* Er2Sn2O7 (P41212): ML-DFT (r2SCAN) elastic constant C66 84.2 GPa
* GaPd14Si (#123): ML-DFT (r2SCAN) elastic constant C66 51.5 GPa
* Y2GeTe4 (C2/m): ML-r2SCAN+rVV10 elastic constant C66 21.7 GPa
* La2RhHf (P4mm): ML-DFT (r2SCAN) elastic constant C66 27.9 GPa
* Ba4PO (#8): ML-r2SCAN+rVV10 elastic constant C66 5.5 GPa
* C4H7ONBrCl (P-1): ML-r2SCAN+rVV10 elastic constant C66 6.8 GPa
* VOCl3 (P-421m): ML-r2SCAN+rVV10 elastic constant C66 8.1 GPa
* Ru12Ir3Ta2Mg2 (#6): ML-DFT (r2SCAN) elastic constant C66 126.9 GPa
* TiMnB2 (Amm2): ML-DFT (r2SCAN) elastic constant C66 242.9 GPa
* Cu2Co2TlRb9O10 (#15): ML-r2SCAN+U elastic constant C66 12.9 GPa
* Au4Ni8Sc21Hf3 (#44): ML-DFT (r2SCAN) elastic constant C66 39.9 GPa
* AgScO2 (#123): ML-DFT (r2SCAN) elastic constant C66 88.7 GPa